| formula | symmetry | case | theory | remark | result |
|---|---|---|---|---|---|
| P2_1 HfZrO4(001) [ferroelectric hafnia (100)]/Pnma YScO3(100) interface | - | - | ML-r2SCAN+rVV10 with HSE06 band edges | - | valence offset (film less substrate) -0.20 eV |
| P63/mmc ZrNi3(10-10) on P42/mnm TiO2(101) | - | - | ML-r2SCAN+rVV10 with HSE06 band edges | this method failed a lab check | electron barrier 0.49 eV |
| RuAl(110) on MoSi2(001) (molybdenum disilicide structure) | - | - | ML-r2SCAN+rVV10 | this method failed a lab check | work of separation 4.20 J/m² |
| β-Al1.25Ga0.75O3/β-Al1.25In0.5Ga0.25O3 on β-Ga2O3(−201) | - | - | an ML model of a dielectric-dependent hybrid+SOC | this method failed a lab check | electron barrier from the first layer into the second -0.40 eV |
| Yb2(HfN2)3 | R-3c | - | ML-r2SCAN | - | mean electron effective mass 12.1 electron masses |
| La2NiAuZn | P2_1/m | - | ML-r2SCAN | - | formation energy -0.52 eV per atom |
| Y2CuSb | Amm2 | - | ML-PBEsol+SOC | - | resistivity at 300 K 54 μΩ cm |
| Cu2ZnSiTe4 | I-42m | Cs interstitial (Cs_i), in the growth that favours it most | ML-r2SCAN+rVV10 with HSE06 band edges | further charges may be stable | formation energy with Fermi level in mid gap 3.80 eV |
| Cs2Te5 | C2/m | at 300 K | ML-r2SCAN+rVV10 | - | isotopically pure lattice thermal conductivity 0.58 W/(m K) |
| Cu2Sb/O-terminated diamond(111) metal-semiconductor junction | - | - | ML-r2SCAN with HSE06 band edges | this method failed a lab check | electron barrier 4.10 eV |
| ZrBi/ZnO(10-10) metal-semiconductor junction | - | - | ML-r2SCAN with HSE06 band edges | this method failed a lab check | electron barrier -0.44 eV |
| In0.25Al0.625Ga0.125As/AlP on GaAs(001) | - | - | ML-HSE06+SOC | this method failed a lab check | electron barrier from the first layer into the second -0.59 eV |
| NbSe2/monolayer WSe2 | - | - | ML-r2SCAN+rVV10 | - | unrelaxed work of separation 0.32 J/m² |
| Sr2LuAsO6 | R-3 | - | ML-r2SCAN | - | hole mass 2.27 m_e |
| Bi8Sb | P-3m1 | - | ML-r2SCAN+rVV10 | - | shear modulus 17.6 GPa |
| a-Zr0.5Ta0.25Si0.18K0.07O0.827N0.795 | - | - | ML-r2SCAN+rVV10 | a learned potential made the glass | density 6.04 g/cm³ |